{"formula": "Sr3Sn2As4", "sg": "F-43m", "case": "at 300 K", "xc": "ML-r2SCAN+rVV10", "isotopically pure κ_ph [W/m-K]": 1.74}
{"formula": "monoclinic Pb2Tl4K2IBr9", "sg": "P21/c", "case": "temperature: 300 K", "xc": "ML-r2SCAN+rVV10", "isotopically pure κ_ph [W/m-K]": 0.36}
{"formula": "cubic Sn3Th4Ba8GeO24", "sg": "Fm-3m", "case": "temperature: 300 K", "xc": "ML-r2SCAN meta-GGA", "isotopically pure κ_ph [W/m-K]": 2.89}
{"formula": "tetragonal Cu2Mg4SiTeSe6", "sg": "I-42m", "xc": "ML-r2SCAN meta-GGA", "isotopically pure average lattice thermal conductivity at 300 K (r2SCAN, BTE) [W/m-K]": 4.1}
{"formula": "triclinic Er2BaK2S3O10", "sg": "P-1", "case": "temperature: 300 K", "xc": "ML-r2SCAN meta-GGA", "isotopically pure κ_ph [W/m-K]": 1.09}
{"formula": "rhombohedral AuCsTe", "sg": "R-3", "xc": "ML-r2SCAN meta-GGA", "isotopically pure average lattice thermal conductivity at 300 K (r2SCAN, BTE) [W/m-K]": 0.37}
{"formula": "monoclinic Ca3Si2P4", "sg": "P21/c", "xc": "ML-r2SCAN meta-GGA", "isotopically pure average lattice thermal conductivity at 300 K (r2SCAN, BTE) [W/m-K]": 6.7}
{"formula": "RbMgAlP2", "sg": "Cccm", "case": "temperature: 300", "xc": "ML-r2SCAN meta-GGA", "isotopically pure average lattice thermal conductivity at 300 K (r2SCAN, BTE) [W/m-K]": 4.0}